Approximate values: calculated results with some random noise added.

Result for the Σ11(113) Rh GB in a 2-fold simulation cell with solute N inserted into interstitial void 1, approximate r2SCAN (Ansatz, on a learned potential's structure, mesh ang: 32) level, E$_{seg}$ per defect: -0.24 eV.
According to approximate PBE0, the pairing energy for As$_\text{Si}$ (q = -1) + As$_\text{Si}$ (q = +1) → (As$_\text{Si}$-As$_\text{Si}$) (q = 0) (energy cost of separating the pair) for the As–As complex (As$_\text{Si}$–As$_\text{Si}$) in alpha-quartz silica (remark: the host may rearrange around As_Si–As_Si(0)) equals 1.7 eV.
Result for F on O's site next to Sb on Sn's site in rutile SnO2 (P42/mnm), approximate r2SCAN level, E$_{rel}$ (lowest found at r = 4.83 Å, q = +2, zero at the nearest pair): -0.2 eV.
For a system consisting of Mo alloyed with Ga (T = 700 K), the approximate r2SCAN most negative segregation energy is about -0.6 eV.
Approximate r2SCAN | the O interstitial at the interface between the Ge layer and the underlying Si$_{0.25}$Ge$_{0.75}$(001) (1.59×10¹⁴ atoms/cm²) (remark: the alloy is an ordered stand-in) | interfacial segregation energy (Ge bulk reference) | about -1.8 eV
The value we adopt for the approximate r2SCAN energy to transfer the dopant from the AlAs interior to the interface of Ge in place of Al or Ga at the interface of AlAs on GaAs(001) (1.56×10¹⁴ per cm²) is 0.03 eV.
Note that the approximate r2SCAN+rVV10 with HSE06 band edges CBO (top layer − the bottom layer) for a vertical hafnium nitride iodide/hafnium nitride chloride heterostructure of monolayers is 0.1 eV.
Applied to a film of NbIr$_{3}$(110) [Pm$\bar{3}$m] on lanthanum aluminate (110) [Pm$\bar{3}$m] (remark: this method failed a lab check: a barrier's change between two metals on one substrate), approximate r2SCAN+rVV10 with HSE06 band edges gives the p-type Schottky barrier as 3.5 eV.
We report the approximate r2SCAN+rVV10 work of interfacial separation per unit area for osmium(0001) in contact with hafnium oxide (001) (tetragonal zirconia type) (remark: this method failed a lab check: a work of adhesion's change between two substrates) as about 1.4 J/m2.
As for Bi_As or Bi_P at the In$_{0.5}$Al$_{0.5}$As/InP(001) interface (1.43×10¹⁴ atoms/cm²), the E(P site, 4th atomic layer of InP) − E(main interface site) with approximate HSE06 comes out at 0.05 eV.
At the approximate r2SCAN level, the work of adhesion W$_{ad}$ for rigid separation for crystalline Ti$_{3}$AlN$_{4}$ on a-ZrO$_{2}$ (remark: a learned potential made the glass) is 3.1 J/m2.
The predicted pairing energy for Ge$_\text{Zr}$ (q = 0) + O$_\text{i}$ (q = +1) → (Ge$_\text{Zr}$-O$_\text{i}$) (q = +1) (energy cost of separating the pair) for Ge on Zr's site next to interstitial O in monoclinic ZrO2 (P21/c), using approximate r2SCAN, is about 0.3 eV.
The approximate HSE06 prediction for the E(3+/+) - E$_{VBM}$ of the S–Zn complex (S$_\text{O}$–Zn$_\text{Ga}$) in monoclinic gallium oxide is 1.5 eV.
